These calculated values have been blurred a little, so none is exact.

For interstitial S diffusion in ordered ferroelectric Hf0.5Zr0.5O2 (2+ charge state), approximate r2SCAN gives the E_m in the (0 1 0) plane (upper bound) as about 1.2 eV.
For interstitial F diffusion in C54 TiSi2, the upper-bound migration barrier for 3D percolation at the approximate r2SCAN level of theory is 0.36 eV.
For interstitial Au diffusion in zircon-type ZrSiO4 (1- charge state), the upper-bound migration barrier for 3D percolation expected from approximate r2SCAN is 0.27 eV.
The entry for interstitial Al diffusion in α-quartz GeO2 (3+ charge state) records the approximate r2SCAN upper-bound migration barrier for 3D percolation as 1.17 eV.
With exchange and correlation described by approximate r2SCAN, the upper-bound migration barrier for 3D percolation for interstitial Cu diffusion in tetragonal SnO (1+ charge state) is about 1.41 eV.
The upper-bound migration barrier for 3D percolation for diffusion of the In_Ga-V_Ga complex in β-Ga2O3 (3- charge state) (remark: The r2SCAN search in the smaller supercell gave a path whose top lies 0.4 eV above this path's highest saddle in that same cell), according to approximate r2SCAN, is about 2.46 eV.
For interstitial P diffusion in 4H-SiC (3+ charge state), the upper-bound migration barrier for 3D percolation expected from approximate r2SCAN is 1.85 eV.
Approximate r2SCAN predicts the upper-bound migration barrier for 3D percolation for diffusion of the Ca_Ga-V_Ga complex in β-Ga2O3 (4- charge state) (remark: The guest and the vacancy have formal charges of one sign, so they may repel, and be kept together only by the definition; In r2SCAN a form with the empty site further from the guest, or the host further rearranged, lies up to 0.5 eV below the lowest compact form; The r2SCAN search in 90 sites also met a path whose top is at only about 1.8 eV) to be about 3.05 eV.
Method: approximate r2SCAN; property: upper-bound migration barrier for 3D percolation; structure: interstitial He diffusion in θ-Al2O3 (neutral charge state); value: 2.26 eV.
For the upper-bound migration barrier for 3D percolation for Si migration by the interstitial mechanism in GaN (P63mc, wurtzite, charge +4) (remark: In r2SCAN another form that isn't compact lies up to 0.1 eV below the one that the barrier counts from), the approximate r2SCAN value is 2.34 eV.
[approximate r2SCAN] The upper-bound migration barrier for 3D percolation for interstitial As diffusion in 4H-SiC (3+ charge state) is about 3.1 eV.
For the upper-bound migration barrier for 3D percolation of Zr migration by the interstitial mechanism in Al2O3 (C2/m, θ-phase, charge +4) (remark: r2SCAN's barrier changed by +0.51 eV from the smaller supercell to the larger, so it may not be converged in the cell's size; In r2SCAN a form with the displaced host atom further from the guest, or the host further rearranged, lies up to 0.3 eV below the lowest compact form), approximate r2SCAN yields about 2.97 eV.
For Sn migration by the interstitial mechanism in InGaAs2 (P-4m2, ordered zinc-blende, charge +2) (remark: In r2SCAN a form with the displaced host atom further from the guest, or the host further rearranged, lies up to 0.1 eV below the lowest compact form), the approximate r2SCAN upper-bound migration barrier for 3D percolation is about 1.2 eV.
